Surrogate-model predictions

Q: What does surrogate r2SCAN+rVV10 give for Ti3Se4(10-10) grown on Li2CN2(101) (remark: this method failed a lab check: work of separation)?
A: The interface separation energy is 0.97 J/m2.

Q: What does surrogate r2SCAN+rVV10 give for P-31m SrSb2O6(11-20) on P42/m La2Pd2O5(110)?
A: The interface separation energy is 1.57 J/m2.

Task: estimate the surrogate r2SCAN+rVV10 result for Mo5Si3(101) grown on MoGe2(001).
Answer: interface separation energy 3.76 J/m2

Q: What does surrogate r2SCAN+rVV10 give for Fd-3m Fe3O4(110) on P21/m Nb2Se3(10-1)?
A: The interface separation energy is 0.76 J/m2.

Task: estimate the surrogate r2SCAN+rVV10 result for Pb(111) grown on LiRhO2(10-14) (remark: this method failed a lab check: work of separation).
Answer: interface separation energy 1.44 J/m2

Q: What does surrogate r2SCAN+rVV10 give for Si(111) grown on MgI2(0001)?
A: The interface separation energy is 0.3 J/m2.

Q: What does surrogate r2SCAN+rVV10 give for Ir2Si(001) grown on Sr2Ge(100) (remark: this method failed a lab check: work of separation)?
A: The interface separation energy is 2.05 J/m2.

Task: estimate the surrogate r2SCAN+rVV10 result for the interface between NiAl(110) and Al2SiO5(001) (remark: this method failed a lab check: a work of adhesion's change between two substrates).
Answer: work of interfacial separation per unit area 1.06 J/m2

Q: What does surrogate r2SCAN+rVV10 give for Nb3Te(111) grown on Mo2GaC(0001)?
A: The interface separation energy is 4.35 J/m2.

Q: What does surrogate r2SCAN+rVV10 give for ZrB2(10-11) grown on InTe(111)?
A: The interface separation energy is 1.38 J/m2.

Task: estimate the surrogate r2SCAN+rVV10 result for Th(111) grown on Cu(100).
Answer: interface separation energy 2.99 J/m2

Task: estimate the surrogate r2SCAN+rVV10 result for PtCoO2(01-12) grown on Ni(100).
Answer: interface separation energy 3.22 J/m2

Task: estimate the surrogate r2SCAN+rVV10 result for Pm-3m HfIr3(100) on P63/mcm Zr5Al3C(10-10).
Answer: interface separation energy 5.91 J/m2

Q: What does surrogate r2SCAN+rVV10 give for Pt3Si(11-1) grown on LaRh2(111)?
A: The interface separation energy is 3.43 J/m2.

Task: estimate the surrogate r2SCAN+rVV10 result for CoSi2(110) grown on NbSb2(001).
Answer: interface separation energy 3.34 J/m2

Q: What does surrogate r2SCAN+rVV10 give for InGaAs2(100) [zincblende (110)] grown on Ba3As14(010)?
A: The interface separation energy is 0.51 J/m2.

Q: What does surrogate r2SCAN+rVV10 give for Ti(10-10) grown on Zr2InN(0001)?
A: The interface separation energy is 3.93 J/m2.

Q: What does surrogate r2SCAN+rVV10 give for the interface between Ca(111) and Si-terminated Mo3Si(110) (remark: this method has passed no lab check, and failed one on pairs that react)?
A: The work of interfacial separation per unit area is 2.41 J/m2.

Q: What does surrogate r2SCAN+rVV10 give for Immm Ti3B4(001) on Fm-3m TaN(100)?
A: The interface separation energy is 5.15 J/m2.

Q: What does surrogate r2SCAN+rVV10 give for KYS2(10-14) grown on OsP2(101)?
A: The interface separation energy is 0.92 J/m2.

Q: What does surrogate r2SCAN+rVV10 give for Pm-3m TbMg(110) on Fd-3m YRh2(110)?
A: The interface separation energy is 3.29 J/m2.

Task: estimate the surrogate r2SCAN+rVV10 result for CoAl(110) grown on KTbS2(10-14) (remark: this method failed a lab check: work of separation).
Answer: interface separation energy 1.34 J/m2

Task: estimate the surrogate r2SCAN+rVV10 result for Ta4AlC3(0001) grown on LaNbO4(110) (remark: this method failed a lab check: work of separation).
Answer: interface separation energy 1.1 J/m2

Q: What does surrogate r2SCAN+rVV10 give for TaN(10-10) [P-62m] grown on Ba3V2O8(0001) (remark: this method failed a lab check: work of separation)?
A: The interface separation energy is 2.33 J/m2.

Task: estimate the surrogate r2SCAN+rVV10 result for NiSi(011) grown on In(110).
Answer: interface separation energy 1.67 J/m2

Task: estimate the surrogate r2SCAN+rVV10 result for cubic BN(111)A grown on Mg4Ta2O9(0001).
Answer: interface separation energy 2.63 J/m2

Q: What does surrogate r2SCAN+rVV10 give for cubic GeTe(110) grown on MgSiAs2(100)?
A: The interface separation energy is 0.57 J/m2.

Q: What does surrogate r2SCAN+rVV10 give for K3OI(100) grown on BaZrO3(100)?
A: The interface separation energy is 1.82 J/m2.

Task: estimate the surrogate r2SCAN+rVV10 result for BaSnO3(100) grown on PtGeSe(100).
Answer: interface separation energy 1.83 J/m2

Q: What does surrogate r2SCAN+rVV10 give for Ti2O3(0001) grown on NdTe(100)?
A: The interface separation energy is 1.58 J/m2.

Q: What does surrogate r2SCAN+rVV10 give for C2/m CoGe(110) on Pnma SrRuO3(010)?
A: The interface separation energy is 2.5 J/m2.

Q: What does surrogate r2SCAN+rVV10 give for Zr9S2(001) grown on Zr3GeO8(001) (remark: this method failed a lab check: work of separation)?
A: The interface separation energy is 2.79 J/m2.